| formula | space group | method | result |
|---|---|---|---|
| K₂AgAs | No. 63 | ML-HSE | high-frequency dielectric constant 6.0 |
| BaAgRhF₆ | No. 149 | ML-HSE | high-frequency dielectric constant 2.4 |
| Dy₂O₂S | No. 164 | ML-r²SCAN | electronic dielectric permittivity εel (r2SCAN meta-GGA) 4.7 |
| Tl2ZrTeO6 | R3 | ML-r²SCAN | high-frequency dielectric constant 4.5 |
| RbBi(SCO)₄ | No. 18 | ML-r²SCAN | high-frequency dielectric constant 3.6 |
| Ca₂TiMnO₆ | No. 147 | ML-HSE06, on the structure from r²SCAN+U+rVV10 | high-frequency dielectric constant 5.6 |
| BaP10 | Cmc21 | ML-r²SCAN | high-frequency dielectric constant 8 |
| HfAlGeS₄ | No. 14 | ML-r²SCAN and r²SCAN+rVV10 | high-frequency dielectric constant 7.7 |
| MgCoC₂O₆ | No. 1 | ML-PBE0 | high-frequency dielectric constant 2.9 |
| TlSr₃IrO₆ | No. 167 | ML-HSE | high-frequency dielectric constant 5.1 |
| ZnSiAs2 | Pna21 | ML-r²SCAN and r²SCAN+rVV10 | high-frequency dielectric constant 11 |
| P₂C₅ | No. 33 | ML-r²SCAN | high-frequency dielectric constant 6.2 |
| Zn₂FeOF₅ | No. 221 | ML-r²SCAN | electronic dielectric permittivity εel (r2SCAN meta-GGA) 3.1 |
| NaAl(SO₄)₂ | No. 4 | ML-r²SCAN | high-frequency dielectric constant 2.3 |
| Mg₂₇PoTe₂₆ | No. 130 | ML-r²SCAN | electronic dielectric permittivity εel (r2SCAN meta-GGA) 5.3 |
| SrCaTa₃NbSn₈O₂₈ | No. 1 | ML-r²SCAN | electronic dielectric permittivity εel (r2SCAN meta-GGA) 4.4 |
| MgBeSe₂ | No. 122 | ML-HSE | high-frequency dielectric constant 4.9 |
| Ba₃P₁₄ | No. 14 | ML-r²SCAN | high-frequency dielectric constant 6.8 |
| PoCl3F | C2/m | ML-r²SCAN | electronic dielectric permittivity εel (r2SCAN meta-GGA) 3.9 |
| Cu₂MgTe₂ | No. 164 | ML-HSE | high-frequency dielectric constant 9 |
| BiTaO₄ | No. 15 | ML-r²SCAN and r²SCAN+rVV10 | high-frequency dielectric constant 5.7 |
| Rb₁₀GeS₁₀Br₄ | No. 2 | ML-r²SCAN | high-frequency dielectric constant 3.0 |
| Fe₆CoO₈(SO₄)₂ | No. 5 | ML-r²SCAN+U and HSE06 | high-frequency dielectric constant 4.0 |
| LuF3 | Pnma | ML-r²SCAN and HSE06 | high-frequency dielectric constant 2.5 |
| PdPtS₂ | No. 84 | ML-r²SCAN | high-frequency dielectric constant 16 |
| K2LaAcO4 | P2/m | ML-HSE | high-frequency dielectric constant 3.3 |
| Na2CaO2 | I4/mmm | ML-r²SCAN | electronic dielectric permittivity εel (r2SCAN meta-GGA) 3.0 |
| In₃AsSe₃ | No. 8 | ML-r²SCAN | high-frequency dielectric constant 8 |
| NaErSe₂ | No. 166 | ML-r²SCAN | high-frequency dielectric constant 5.4 |
| PbZn₂MnF₈ | No. 82 | ML-HSE | high-frequency dielectric constant 2.5 |
| Li3CaCuS3 | R3m | ML-HSE | high-frequency dielectric constant 4.7 |
| AgZn2BS4 | Pmn21 | ML-r²SCAN | electronic dielectric permittivity εel (r2SCAN meta-GGA) 6.0 |